Surrogate-model predictions

1. I4/m Nb5Se4 (110) on P6_3/mmc Ti (0001): ML-estimated r2SCAN+rVV10 interfacial work of separation 2.7 J/m2